Output of a DFT surrogate for materials that may not exist (not first-principles results).

Crystal, Symmetry, Case, Method, Remark, Result
Hf11Nb5, Pm, (10-1) surface, ML-r2SCAN+rVV10, -, surface energy per unit area 2.17 J/m²
tetragonal ScPO4, I41/amd, point defect H_i, "an ML model of the study of a defect (r2SCAN, against HSE06's band edges)", further charges may be stable, ΔEf of the defect at midgap under optimal growth conditions for its formation 1.67 eV
monoclinic Ga7Ni5O12, C2, -, ML-HSE, -, estimated band gap Eg 1.03 eV
hexagonal Cs3Bi2V3O12, P63, (20-21) face, ML-r²SCAN, -, valence band maximum below the vacuum level 5.47 eV